Estimates, from a fitted model

For each compound: ML-estimated fundamental gap [eV]; ML-estimated characteristic Debye temperature [K]; ML-estimated mean atomic volume [Å³]
Mn2CoS3 [No. 59] 1.58 310 17.46
Ag2S4GeBe [No. 31] 2.83 280 19.61
Pb2CoMoS6 1.17 200 21.9
TbZnNa3S0.5W0.5O7 3.87 370 13.25
Pd0.96Pt0.04O 0.85 310 12.04
Mg0.8Be0.2CdSn2As4 0.73 250 26.8
SmCuTeO [No. 61] 2.19 240 19.17
Ag3P0.97Zr0.03S4 [No. 31] 2.38 190 21.3